Estimates, from a fitted model

compound | ML-estimated volume per atom [Å³ per atom]
RbPrF4 [Pnma]: 16.45
Ir$_{2}$KBa$_{3}$S$_{9}$: 25.1
GaAsH15O6Cl3: 11.63
Mn3C9S2O10: 15.54
VH$_{16}$Te$_{6}$Se$_{2}$I$_{2}$O: 18.85
MnClO$_{3}$: 15.98
O3PrTm: 14.48
GaBr$_{2}$: 32.2
B$_{5}$Ba$_{6}$CsNa$_{2}$O$_{15}$: 15.10
LiNi$_{3}$P$_{3}$H$_{2}$O$_{12}$: 9.90
Nb$_{6}$ZnRbCl$_{18}$: 23.4
PbZnRb$_{2}$ [Ama2, orthorhombic]: 40.6
H$_{4}$C$_{6}$BrCl$_{3}$F: 15.22
CuCrBO$_{4}$: 9.39
Bi$_{2}$Pr: 30.7
Ga$_{4}$Te$_{6}$Se: 30.2
ZnSb$_{2}$H$_{8}$O$_{4}$Sr$_{4}$: 15.32
Al$_{3}$Ge: 17.67
SnH$_{10}$F$_{4}$O$_{5}$: 8.94
InLa$_{4}$As$_{2}$H$_{5}$O$_{13}$: 12.74
Eu$_{2}$GeCIr$_{2}$: 19.20
MgLi$_{2}$Ge$_{2}$O$_{6}$: 11.06
Cr2Sb2FeHS9 [P21/m]: 19.85
Cs$_{2}$Sc$_{2}$O$_{9}$P$_{2}$: 15.16
Ag$_{2}$H$_{12}$C$_{5}$Br$_{3}$O: 12.35
Hf$_{2}$Ca$_{3}$Rb$_{4}$B$_{2}$F$_{24}$: 15.05
K3NbP2O9 [Pnma]: 15.57
CaNNb2O9: 13.36
Ga2SiH2SO9: 10.13
GaC4Cl7O2: 23.8
YV$_{3}$La$_{2}$B$_{9}$: 11.86
LaCl$_{3}$O$_{9}$ [P2$_{1}$/c, monoclinic]: 15.04